Crystal	Symmetry	Method	Formation energy [eV per atom]
Y2Cu2O5	Pbam	ML-r²SCAN+U	-2.49
ZnMnIn2F6	Fm-3m, #225	ML-r²SCAN+U	-2.36
Cs4Tl2Cl3	C2/m, #12	ML-r2SCAN	-1.47
Hf4TlN2	Cmcm, #63	ML-r2SCAN	-1.09